These calculated values have been blurred a little, so none is exact.

When the GaAs/Ge(110) heterojunction with Se replacing an interfacial Ge atom (incorporated dose: 1.46x10^14 at/cm2) is treated with approximate hybrid DFT (HSE06), the shift of the band offsets (GaAs less Ge) is 0.43 eV.
Result for TaRu on GaN(10-10) (remark: this method failed its lab check), approximate r2SCAN with HSE06 band edges level, electron barrier: about 0.8 eV.
The approximate HSE06 + spin-orbit coupling electron barrier from the first layer into the second for the AlP₀.₂₅As₀.₇₅–Ga₀.₆₈₇₅In₀.₃₁₂₅P heterointerface, coherently strained to (001)-oriented GaAs is about 0.2 eV.
For an In substitutional on Ga adjacent to an As substitutional on N (In_Ga–As_N) in wurtzite GaN, the approximate hybrid DFT (HSE06) binding energy (positive if they attract) (between neutral defects) is -0.30 eV.
According to approximate DFT (r2SCAN), the transition level above valence band (+1/-1) for a H interstitial defect adjacent to an O monovacancy (Hᵢ–V_O) in monoclinic Ga₂O₃ (remark: the atom fills the vacancy; at or just beyond a band edge in HSE06) equals 3.24 eV.
Within approximate hybrid DFT (HSE06), the binding energy (positive if they attract) (between neutral defects) for a N substitutional on O adjacent to a Ge substitutional on Zr (N_O–Ge_Zr) in monoclinic ZrO₂ (P2₁/c) comes to 0.76 eV.
Checked the approximate hybrid DFT (HSE06) transition level below conduction band (0/-1) for a Sc substitutional on Si adjacent to a Ga substitutional on Si (Sc_Si–Ga_Si) in 4H-SiC and got 1.8 eV.
The table lists the approximate hybrid DFT (HSE06) migration barrier (along [0 1 0]) for diffusion of interstitial K in θ-Al₂O₃ (singly positive) as about 0.80 eV.
Turning to a H interstitial defect adjacent to an In substitutional on Ga (Hᵢ–In_Ga) in wurtzite GaN (P6₃mc), the approximate hybrid DFT (HSE06) binding energy (positive if they attract) (between neutral defects) amounts to 0.24 eV.
For reference, the approximate hybrid DFT (HSE06) partition energy (inside In0.5Ga0.5P less inside GaAs) for Ge substituting for Ga or In at the In₀.₅Ga₀.₅P/GaAs(001) interface (incorporated dose: 1.56x10^14 at/cm2) is about 0.05 eV.
With exchange and correlation described by approximate r2SCAN with HSE06 band edges, the hole barrier for Al in contact with SiGe(100) is about 0.14 eV.
The approximate HSE06 + spin-orbit coupling result for the hole barrier from the first layer into the second of the Ga₀.₁₂₅In₀.₈₇₅P–Ga₀.₃₇₅In₀.₆₂₅P heterointerface, coherently strained to (001)-oriented InP is -0.2 eV.
If approximate DFT (r2SCAN) is used for As in place of Ge or Si at the interface of Si0.5Ge0.5 on Ge(001) (0.78×10¹⁴ per cm²) (remark: the alloy is an ordered stand-in), the resulting segregation energy (from the interior of Ge) is -0.16 eV.
The table lists the approximate hybrid DFT (HSE06) binding energy (positive if they attract) (between neutral defects) for a Si substitutional on Al adjacent to a Si substitutional on Al (Si_Al–Si_Al) in w-AlN as about 0.91 eV.
Estimated segregation energy (from the interior of Ge) for O as an interstitial at the interface of GaAs on Ge(110) (1.46×10¹⁴ per cm²) (approximate hybrid DFT (HSE06)): about -0.21 eV.
